Ta2SnO6 (P42/mnm); ML-DFT-r2SCAN; bulk modulus B 161 GPa
amorphous Ge–Si–As–Te (18 at.% Ge, 6 at.% Si, 41 at.% As and 35 at.% Te); ML-r²SCAN+D3 (remark: a learned potential made the glass); form. energy 0.1 eV per atom